A fitted model's guesses (not first-principles results)

We ran ML-r2SCAN meta-GGA on SrCa(SO4)2 (R-3) (at 300 K) and found that its lattice thermal diffusivity is 0.7 mm²/s. When monoclinic Sr2TlF7 (#14) (at T = 300 K) is calculated with ML-r2SCAN meta-GGA, the lattice thermal diffusivity is 0.6 mm²/s. We ran ML-r2SCAN meta-GGA on cubic Li6CsNbSe8 (#216) (at T = 300 K) and found that its lattice thermal diffusivity is 0.5 mm²/s. We ran ML-r2SCAN meta-GGA on monoclinic BaGa2B2Te3Se6 (#4) (at T = 300 K) and found that its lattice thermal diffusivity is 0.37 mm²/s. We ran ML-r²SCAN+rVV10 on PdCr2O8 (C2/m) (at 300 K) and found that its lattice thermal diffusivity is 1.7 mm²/s. We ran ML-r2SCAN meta-GGA on Mg2Co3CrTe8 (C2) (at 300 K) and found that its lattice thermal diffusivity is 3.2 mm²/s. When trigonal LaMgAuP2 (#156) (at T = 300 K) is calculated with ML-r2SCAN meta-GGA, the lattice thermal diffusivity is 0.9 mm²/s. We ran ML-r2SCAN meta-GGA on monoclinic TiHfO4 (#15) (at T = 300 K) and found that its lattice thermal diffusivity is 1.8 mm²/s. We ran ML-r2SCAN meta-GGA on hexagonal Ce3LiGeS7 (#173) (at T = 300 K) and found that its lattice thermal diffusivity is 1.3 mm²/s. When orthorhombic Li2CdTiO4 (#31) (at T = 300 K) is calculated with ML-r2SCAN meta-GGA, the lattice thermal diffusivity is 3.0 mm²/s. We ran ML-r²SCAN+U on rhombohedral MnIn2GeO6 (#146) (at T = 300 K) and found that its lattice thermal diffusivity is 3.2 mm²/s. When m-lanthanum vanadate (at T = 300 K) is calculated with ML-r²SCAN+U, the lattice thermal diffusivity is 1.0 mm²/s. When monoclinic LiBiO2(OH)2 (#12) (at T = 300 K) is calculated with ML-r²SCAN+rVV10, the lattice thermal diffusivity is 2.3 mm²/s. We ran ML-r2SCAN meta-GGA on triclinic ScTaIr2BiSb (#2) (at T = 300 K) and found that its lattice thermal diffusivity is 5 mm²/s. When hexagonal ScBr3 (scandium tribromide) (#193) (at T = 300 K) is calculated with ML-r²SCAN+U+rVV10, the lattice thermal diffusivity is 1.6 mm²/s. We ran ML-r²SCAN+U on Mn2Cl3F (Amm2) (at 300 K) and found that its lattice thermal diffusivity is 1.3 mm²/s. We ran ML-r2SCAN meta-GGA on tetragonal LiAg2VO4 (#82) (at T = 300 K) and found that its lattice thermal diffusivity is 0.38 mm²/s. We ran ML-r²SCAN+U on La3MoBr6 (R-3) (at 300 K) and found that its lattice thermal diffusivity is 0.9 mm²/s. When rhombohedral Sc2(CN2)3 (scandium carbodiimide) (#167) (at T = 300 K) is calculated with ML-r2SCAN meta-GGA, the lattice thermal diffusivity is 2.6 mm²/s. We ran ML-r2SCAN meta-GGA on trigonal BaLaZrScCdO7 (#156) (at T = 300 K) and found that its lattice thermal diffusivity is 0.9 mm²/s. When Ca6MnO8 (Fm-3m) (at 300 K) is calculated with ML-r²SCAN+U, the lattice thermal diffusivity is 4 mm²/s. We ran ML-r2SCAN meta-GGA on orthorhombic HfSnO4 (#65) (at T = 300 K) and found that its lattice thermal diffusivity is 13 mm²/s. When orthorhombic ZnCu2O6F3 (#20) (at T = 300 K) is calculated with ML-r²SCAN+rVV10, the lattice thermal diffusivity is 0.9 mm²/s. We ran ML-r2SCAN meta-GGA on AgScS2 (I41/amd) (at 300 K) and found that its lattice thermal diffusivity is 0.8 mm²/s.